Approximate values: calculated results with some random noise added.

Q: What is the approximate r²SCAN strongest segregation energy for In in Au at 550 K? A: -0.5 eV.
We report the approximate r²SCAN strongest segregation energy for Ag-doped Ir at 850 K as -0.93 eV.
For reference, the approximate r²SCAN strongest segregation energy for Sb-doped Mo at 400 K is about -1.0 eV.
When W-doped Ti at 650 K is treated with approximate r²SCAN, the strongest segregation energy is -0.9 eV.
When Tc in W at 400 K is treated with approximate r²SCAN, the strongest segregation energy is -0.66 eV.
System: La-doped Al at 400 K; functional: approximate r²SCAN; strongest segregation energy: -2.03 eV.
The strongest segregation energy obtained with approximate r²SCAN for Bi-doped Ni at 550 K is about -1.90 eV.
Method: approximate r²SCAN; property: strongest segregation energy; structure: Re-doped Al at 550 K; value: -0.5 eV.
Approximate r²SCAN puts the strongest segregation energy for Cl-doped Ir at 550 K at -2.28 eV.
With the approximate r²SCAN functional, the strongest segregation energy for K in Ru at 400 K works out to -2.31 eV.
Approximate r²SCAN puts the strongest segregation energy for Hg-doped Ag at 650 K at -0.1 eV.
